| Crystal | Space group | System | Theory | Remark | Charge-state transition level (1+/0) referenced to the VBM [eV] |
|---|---|---|---|---|---|
| CoSiGeO₅ | P1̄ | Si vacancy | ML-r2SCAN with HSE06 band edges | further charges may be stable | 1.24 |